Task: estimate the ML-r2SCAN meta-GGA result for orthorhombic Sc₁₆In₈Si₈NiAg₇ in No. 29.
Answer: sunlight absorbed by an opaque piece 45.9 %

Q: What does ML-r2SCAN meta-GGA give for tetragonal NbZnNi₂ in No. 139?
A: The sunlight absorbed by an opaque piece is 43.1 %.

Task: estimate the ML-r2SCAN meta-GGA result for BaAg6Sb2 in P4/mmm.
Answer: sunlight absorbed by an opaque piece 46.4 %

Task: estimate the ML-r2SCAN meta-GGA result for monoclinic LaZr₂Cu₄Ga₂ in No. 12.
Answer: sunlight absorbed by an opaque piece 41.4 %

Task: estimate the ML-r2SCAN meta-GGA result for monoclinic Ca₂Ni₅Si₄ in No. 12.
Answer: sunlight absorbed by an opaque piece 43.3 %

Q: What does ML-r2SCAN meta-GGA give for tetragonal YSc₈Al₇Si₇C in No. 109?
A: The sunlight absorbed by an opaque piece is 44.9 %.

Task: estimate the ML-r2SCAN meta-GGA result for orthorhombic ThNi in No. 62.
Answer: sunlight absorbed by an opaque piece 34.9 %

Q: What does ML-r2SCAN meta-GGA give for hexagonal MgTaB₄ in No. 191?
A: The sunlight absorbed by an opaque piece is 47.7 %.

Q: What does ML-r2SCAN meta-GGA give for monoclinic NaSr₂Pd in No. 12?
A: The sunlight absorbed by an opaque piece is 36.5 %.

Task: estimate the ML-r2SCAN meta-GGA result for monoclinic Sm₄ScTa₈Ti₃C₁₂ in No. 8.
Answer: sunlight absorbed by an opaque piece 49.8 %

Q: What does ML-r2SCAN meta-GGA give for CeFeZr in P4/nmm?
A: The sunlight absorbed by an opaque piece is 40.6 %.

Task: estimate the ML-r2SCAN meta-GGA result for trigonal Zr₈C₃Sb₂N₃ in No. 164.
Answer: sunlight absorbed by an opaque piece 37.3 %

Task: estimate the ML-r2SCAN meta-GGA result for tetragonal Sc₈Bi in No. 139.
Answer: sunlight absorbed by an opaque piece 44.5 %

Task: estimate the ML-r2SCAN meta-GGA result for Ba5Hf6InGa2Sb3 in P-62m.
Answer: sunlight absorbed by an opaque piece 54.9 %

Q: What does ML-r2SCAN meta-GGA give for orthorhombic Sr₂Ir₅Zn₅ in No. 47?
A: The sunlight absorbed by an opaque piece is 36.3 %.

Task: estimate the ML-r2SCAN meta-GGA result for tetragonal Rh₅Co₄Pt in No. 123.
Answer: sunlight absorbed by an opaque piece 26.7 %

Task: estimate the ML-r2SCAN meta-GGA result for hexagonal Hf₁₆Mg₃In₄AuC₈ in No. 187.
Answer: sunlight absorbed by an opaque piece 46.6 %

Q: What does ML-r2SCAN meta-GGA give for orthorhombic La₂PtCu₃ in No. 69?
A: The sunlight absorbed by an opaque piece is 39.3 %.

Task: estimate the ML-r2SCAN meta-GGA result for hexagonal Mg₃Ir₃OsGa₂ in No. 189.
Answer: sunlight absorbed by an opaque piece 42.0 %

Task: estimate the ML-r2SCAN meta-GGA result for tetragonal CaSc₂Rh₂ in No. 139.
Answer: sunlight absorbed by an opaque piece 46.4 %

Q: What does ML-r2SCAN meta-GGA give for tetragonal BaAuIn₅ in No. 123?
A: The sunlight absorbed by an opaque piece is 25.9 %.

Task: estimate the ML-r2SCAN meta-GGA result for tetragonal SrRh₄Y₅ in No. 123.
Answer: sunlight absorbed by an opaque piece 41.4 %

Task: estimate the ML-r2SCAN meta-GGA result for orthorhombic Sr₁₇Ca in No. 65.
Answer: sunlight absorbed by an opaque piece 29.0 %

Q: What does ML-r2SCAN meta-GGA give for W3Li4 in I422?
A: The sunlight absorbed by an opaque piece is 45.2 %.